Estimated by a model fitted to DFT

[estimated r2SCAN+rVV10] ZrGeTe4(010) with a V2MoO8(010) overlayer: work of separation = 0.53 J/m²
[estimated r2SCAN+rVV10] SiO2(001) (I-42d) with a Ti3O(10-10) overlayer (remark: this method failed a lab check: work of separation): work of separation = 3.42 J/m²
[estimated r2SCAN+rVV10] Pd(111) with a SrHg(100) overlayer: work of separation = 3.02 J/m²
[estimated r2SCAN+rVV10] Ta2C(0001) with a ScB12(100) overlayer: work of separation = 4.92 J/m²